# Machine-learning estimates for real and hypothetical materials (not calculations)

crystal  symmetry  method  result
Ba2CeF8  No. 12  ML-DFT (r2SCAN)  hole mass 8.3 m_e
Nb5Mn4As4  I4/mmm  ML-DFT (r2SCAN)  bulk modulus 140 GPa